Rough figures, taken from calculations and perturbed at random

polar orthorhombic HfO2 (Pca21), C_O-V_O complex / approximate HSE06 / binding energy evaluated at mid-gap 1.77 eV